This document contains no calculations or measurements, only machine-learned estimates of what each named method would give. Some random noise has been added.

The table lists the ML-predicted hybrid DFT (HSE06) pair binding energy for neutral defects (positive if bound) for the V_Ga-Moᵢ associate in zinc-blende AsGa (F-43m) as 3.58 eV.
For the association energy for neutral pair from neutral constituents (energy released on pairing) for an As-on-La substitution next to a Br-on-O substitution (As(La)–Br(O)) in A-La₂O₃, the ML-predicted hybrid DFT (HSE06) value is -0.8 eV.
Property: Eb for neutral pair from neutral constituents (isolated defects minus complex); system: Cl on O's site next to interstitial Zn in rutile SnO2 (P42/mnm); ML-predicted hybrid DFT (HSE06) value: -0.19 eV.
The predicted relaxed work of separation for a film of Os(0001) on MnP-structured NiGe(111) with a sheet density of 1.1e15 F atoms per cm² at the interface (remark: this method has passed no lab check, and failed one on pairs that react), using ML-predicted r²SCAN+rVV10, is 1.1 J/m2.
Applied to Ag at an interstitial site at the interface of Si(001) with an overlayer of Cr3Si (remark: an idealized interface), ML-predicted DFT (r2SCAN) gives the segregation energy per dopant atom as -1.59 eV.
ML-predicted DFT (r2SCAN) | the Pt(111)/rock salt-structured VN(001) interface with a sheet density of 9.8e14 H atoms per cm² (remark: not checked against measurements) | relaxed work of separation (cost per unit area of detaching the film, with the impurity on the more favourable face) | 0.9 J/m2
With ML-predicted DFT (r2SCAN), the segregation energy for Er5Si3 on SiGe(001) with the Ag_i defect at the interface (remark: an idealized interface) is -2.6 eV.
